Surrogate-model predictions

Crystal, Theory, Remark, Result
Fm-3m InTe(111) on Fddd TiGe2(111), ML-r2SCAN+rVV10, -, ideal work of separation (W_sep) 0.98 J m⁻²
Pm-3m Ti3AlC(100) on Fm-3m PbSe(110), ML-r2SCAN+rVV10, this method failed a lab check: work of separation, ideal work of separation (W_sep) 1.67 J m⁻²
tetragonal TiAl3(101) deposited on β′-TaRu(101), ML-r2SCAN+rVV10, -, ideal work of separation (W_sep) 4.07 J m⁻²
orthorhombic Fe3Al2Si4(021) deposited on cubic Fe(110), ML-r2SCAN+rVV10, -, ideal work of separation (W_sep) 4.28 J m⁻²
P6/mmm TiB2(10-11) on Fd-3m YNi2(111), ML-r2SCAN+rVV10, -, ideal work of separation (W_sep) 3.5 J m⁻²
orthorhombic ScGe(111) deposited on trigonal HfS2(0001), ML-r2SCAN+rVV10, this method failed a lab check: work of separation, ideal work of separation (W_sep) 0.63 J m⁻²
tetragonal V5Si3(101) deposited on hexagonal Mg(10-10), ML-r2SCAN+rVV10, -, ideal work of separation (W_sep) 2.38 J m⁻²
Pt(001)/VC(001) (rock salt structure) interface, ML-r2SCAN+rVV10, "this method has passed no lab check, and failed one on pairs that react", separation work 3.25 J m⁻²
cubic Ba3SnO(110) deposited on fcc Co(100), ML-r2SCAN+rVV10, -, ideal work of separation (W_sep) 1.04 J m⁻²
Pm-3m LaPd3(100) on Imma BaAg2(011), ML-r2SCAN+rVV10, -, ideal work of separation (W_sep) 2.14 J m⁻²
δ-Ni2Si(001) deposited on tetragonal W5Si3(101), ML-r2SCAN+rVV10, -, ideal work of separation (W_sep) 4.34 J m⁻²
Fm-3m ZrC(100) on R-3m KErTe2(10-14), ML-r2SCAN+rVV10, this method failed a lab check: work of separation, ideal work of separation (W_sep) 0.69 J m⁻²
tetragonal Nb5Se4(110) deposited on tetragonal Na2HgO2(110), ML-r2SCAN+rVV10, this method failed a lab check: work of separation, ideal work of separation (W_sep) 1.05 J m⁻²
rhombohedral PdCoO2(01-12) deposited on fcc Au(110), ML-r2SCAN+rVV10, -, ideal work of separation (W_sep) 1.58 J m⁻²
cubic GaP(110) deposited on orthorhombic Ca3VN3(001), ML-r2SCAN+rVV10, -, ideal work of separation (W_sep) 1.4 J m⁻²
rhombohedral PdCoO2(0001) deposited on trigonal Ti2O(0001), ML-r2SCAN+rVV10, -, ideal work of separation (W_sep) 7.42 J m⁻²
tetragonal NbAs(001) deposited on hexagonal Tc(0001), ML-r2SCAN+rVV10, -, ideal work of separation (W_sep) 4.84 J m⁻²
cubic Nb3Pt(100) deposited on monoclinic TaON(100), ML-r2SCAN+rVV10, this method failed a lab check: work of separation, ideal work of separation (W_sep) 3.26 J m⁻²
hexagonal MgB2(10-11) deposited on hexagonal Sc2O2S(0001), ML-r2SCAN+rVV10, this method failed a lab check: work of separation, ideal work of separation (W_sep) 0.92 J m⁻²
cubic HoTl(100) deposited on antifluorite Mg2Si(110), ML-r2SCAN+rVV10, this method failed a lab check: work of separation, ideal work of separation (W_sep) 1.91 J m⁻²
orthorhombic Zr2Se(100) deposited on orthorhombic YAlO3(001), ML-r2SCAN+rVV10, this method failed a lab check: work of separation, ideal work of separation (W_sep) 1 J m⁻²
orthorhombic Mg2SiO4(100) deposited on orthorhombic Zn2SnO4(001) [spinel (100)], ML-r2SCAN+rVV10, -, ideal work of separation (W_sep) 1.88 J m⁻²
cubic SrMg(111) deposited on tetragonal Sr2Nb5O9(001), ML-r2SCAN+rVV10, -, ideal work of separation (W_sep) 1.72 J m⁻²
TiSi2(010) [Fddd] deposited on rock-salt NaH(100), ML-r2SCAN+rVV10, this method failed a lab check: work of separation, ideal work of separation (W_sep) 0.7 J m⁻²